Machine-learning estimates, not calculations

Within estimated DFT-HSE06, interstitial Cu next to interstitial Fe in diamond cubic Si (Fd-3m) is found to have a binding energy Eb for Fermi level at the conduction band minimum (> 0 is attractive) of 0.42 eV.
Li on Ga's site next to interstitial Ga in wurtzite GaN (P63mc) was studied in ML-estimated DFT-HSE06, where its binding energy Eb for Fermi level in the middle of the gap (> 0 is attractive) equals 5.58 eV.
The Be_i-Fe_i associate in α-quartz silicon(IV) oxide was studied in surrogate DFT-HSE06, where its binding energy Eb for Fermi level in the middle of the gap (> 0 is attractive) equals -0.1 eV.
Within ML-DFT-HSE06, zirconium hopping between interstitial positions in fluorite-type calcium difluoride (No. 225) (charge state +2) is found to have a migration barrier of 2.21 eV.
C on Zr's site next to W on Zr's site in monoclinic ZrO2 (P21/c) was studied in ML-DFT-HSE06, where its binding energy Eb for C_Zr[2+] + W_Zr[2+] → (C_Zr–W_Zr)[4+] (> 0 is attractive) equals 0.24 eV.
The F_Se-P_Zn associate in zinc monoselenide (ZnSe) was studied in surrogate DFT-HSE06, where its binding energy Eb for neutral pair from neutral constituents (> 0 is attractive) equals 2.16 eV.
Within surrogate DFT-HSE06, Ta on Hf's site next to interstitial Cu in monoclinic HfO2 (P21/c) is found to have a binding energy Eb for Ta_Hf[0] + Cu_i[-] → (Ta_Hf–Cu_i)[-] (> 0 is attractive) of 0.52 eV.
The Sn_Ga-Ta_Ga associate in gallium monoarsenide (GaAs) was studied in surrogate DFT-HSE06, where its binding energy Eb for Sn_Ga[+] + Ta_Ga[+] → (Sn_Ga–Ta_Ga)[2+] (> 0 is attractive) equals -0.23 eV.
Within ML-estimated DFT-HSE06, the C_Zr-Cu_i associate in zircon (ZrSiO4) is found to have a binding energy Eb for C_Zr[0] + Cu_i[+] → (C_Zr–Cu_i)[+] (> 0 is attractive) of 1.77 eV.
The Mo_B-Se_As associate in c-boron monoarsenide was studied in ML-predicted DFT-HSE06, where its binding energy Eb for neutral pair from neutral constituents (> 0 is attractive) equals 0.98 eV.
Within ML-DFT-HSE06, the Mn_Sn-Sc_Sn associate in α-tin(II) oxide (No. 129) (remark: shallow levels aren't counted) is found to have a (+/0) donor level above the valence band of 0.16 eV.
The La_In-H_i associate in bixbyite diindium trioxide (No. 206) was studied in ML-estimated DFT-HSE06, where its binding energy Eb for La_In[0] + H_i[+] → (La_In–H_i)[+] (> 0 is attractive) equals 0.18 eV.